A fitted model's guesses for known or invented materials (not calculations).

CaMoSbO6 [C2/c] / ML-HSE06 / estimated band gap 1.95 eV
Ta6Cr3Ni16Ru2S34 [P3m1] / ML-HSE06+D3 (remark: without LO-TO splitting) / top zone-centre optical mode 472 1/cm
CaAg2SnI6 [R-3] / ML-r2SCAN+rVV10 / effective mass of electrons 0.62 m_e
Sr3V5Cr12B12O48 [P2] / ML-r2SCAN+U / valence-band hole effective mass 16.1 m_e
AlAs/In0.3125Ga0.6875As0.625P0.375 heterostructure, coherently strained to (001)-oriented GaP / ML-HSE06 + spin-orbit coupling (remark: this method failed a lab check) / conduction band step from the first layer to the second layer 0.26 eV
amorphous Ge71Si20Ti9 / ML-r2SCAN+rVV10 (remark: a learned potential made the glass) / E 93 GPa
MgS/Zn0.75Cd0.1875Mg0.0625S0.375Se0.625 heterostructure, coherently strained to (110)-oriented InP / ML-HSE06 + spin-orbit coupling (remark: this method failed a lab check) / valence band step from the second layer to the first layer -1.29 eV
Ni5ZnAl4 [P4/mmm], (100) surface / ML-r2SCAN / E_vac − EF 4.35 eV